1. AlC$_{4}$GaTa$_{6}$ (P3m1), neutral vacancy on the Al sublattice, Al-rich: ML-r2SCAN defect formation energy 2.22 eV
2. CaHfO$_{7}$Si$_{2}$ (P2$_{1}$), neutral vacancy on the O sublattice, O-rich: ML-r2SCAN defect formation energy 5.83 eV
3. AlFeSc (Pnma), neutral vacancy on the Al sublattice, Al-rich: ML-r2SCAN defect formation energy 2.16 eV
4. GeS$_{2}$ (I$\bar{4}$2d), neutral vacancy on the S sublattice, S-rich: ML-r²SCAN+rVV10 defect formation energy 1.62 eV
5. Ge3N4 (Pmn21), neutral N vacancy, N-rich: ML-r2SCAN defect formation energy 2.43 eV
6. AgKO (I4/mmm), neutral vacancy on the O sublattice, O-rich: ML-HSE06 defect formation energy 2.87 eV
7. C$_{4}$H$_{20}$MnN$_{4}$Ir$_{2}$ (C2/c), neutral vacancy on the H sublattice, H-rich: ML-r²SCAN+rVV10 defect formation energy 1.07 eV
8. LaO$_{7}$TaY$_{2}$ (Cmcm), neutral vacancy on the Ta sublattice, Ta-rich: ML-r2SCAN defect formation energy 16.32 eV
9. FeLaSn$_{2}$ (P$\bar{1}$), neutral vacancy on the Sn sublattice, Sn-rich: ML-r2SCAN defect formation energy 1.14 eV
10. Ga$_{5}$N$_{6}$Sm (C2/m), neutral vacancy on the N sublattice, N-rich: ML-r2SCAN defect formation energy 1.83 eV
11. Mg$_{3}$Ta$_{2}$Te$_{8}$ (Cmce), neutral vacancy on the Te sublattice, Te-rich: ML-r²SCAN+rVV10 defect formation energy 2.44 eV
12. GaSc$_{2}$ (I4/mcm), neutral vacancy on the Sc sublattice, Sc-rich: ML-r2SCAN defect formation energy 2.27 eV